At the ML-r2SCAN meta-GGA level, Ca$_{4}$YNbPd$_{7}$ (space group P-62m) shows a lowest free-carrier plasma energy of 2.43 eV.
According to ML-r2SCAN+U+rVV10, Cs$_{2}$KCrI$_{6}$ (space group Fm-3m) has an E(VB) − E(VB−1) in the spin channel of the valence-band maximum of 0.002 eV.
At the ML-r2SCAN meta-GGA level, TiPtAuAl (space group Pmma) shows a Poisson's ratio σ of 0.401.
According to ML-r2SCAN+U, Li4Mn3CrF15 (space group P-1) has a C$_{13}$ of 42 GPa.
According to ML-r2SCAN+U, Cr$_{2}$V$_{3}$(NO$_{4}$)$_{6}$ (space group P1) has an E(VB) − E(VB−1) in the spin channel of the valence-band maximum of 0.059 eV.
According to ML-r2SCAN meta-GGA, GaY$_{2}$Rh (space group P4/mmm) has an Im ε$_{inter}$ at ħω = 5 eV of 8.29.
According to ML-r2SCAN meta-GGA, Cs$_{4}$ThO$_{4}$ (space group C2/m) has a phonon contribution to the Helmholtz free energy (T = 298 K) of -38 meV atom⁻¹.
At the ML-r2SCAN+SOC level, Ho3InO6 (space group Cmc21) shows a conduction band spin-splitting energy of 0.0 meV.
According to ML-r2SCAN meta-GGA, CaYPd$_{8}$B$_{2}$ (space group P6/mmm) has a 550 nm reflectance of 57.5 %.
According to ML-r2SCAN meta-GGA, CdMgO2 (space group Pmn21) has a (e$_{31}$,f²/ε)_max of 20.33 GPa.
At the ML-r2SCAN meta-GGA level, Pr$_{2}$Zn$_{3}$Si$_{5}$ (space group Ibam) shows a Poisson's ratio σ of 0.299.
According to ML-r2SCAN+rVV10, C15H18ClNO (space group P-1) has a net magnetic moment μ of 0.001 Bohr magnetons per atom.